# Machine-learning estimates

ML-HSE06 + spin-orbit coupling run on In0.375Al0.5625Ga0.0625P/AlSb interface, coherently strained to (001)-oriented InAs (remark: this method failed a lab check) finished: CBM of the second layer relative to the first layer = 0.75 eV
ML-HSE06 + spin-orbit coupling run on Ga0.625In0.375P/Ga0.6875In0.3125P interface, coherently strained to (001)-oriented In0.0625Al0.9375As (remark: this method failed a lab check) finished: CBM of the second layer relative to the first layer = 0.03 eV